Surrogate-model predictions

We ran ML-predicted r2SCAN on Br_Si–V_Si pair [-1] in Si (diamond-cubic) and found that its energy barrier for diffusion (excluding formation) is 1.68 eV.
We ran ML-estimated HSE06 on a complex of the Na_In substitutional defect and Zr substituting for In at nearest-neighbour separation in bixbyite In2O3 (Ia-3) and found that its complex binding energy for total charge +1 is 0.32 eV.
When substitutional Ta on the Hf sublattice beside P on the Hf site in polar orthorhombic HfO2 is calculated with estimated HSE06 (remark: shallow levels aren't counted), the E(+2/0) − E_VBM is 4.11 eV.
We ran surrogate HSE06 on one Na atom in an interstitial position and As at a site normally held by Si side by side in 4H-SiC and found that its binding energy (positive if they attract) (As_Si(+1) + Na_i(+1) + 2 e⁻ → As_Si–Na_i(0)) is 0.35 eV.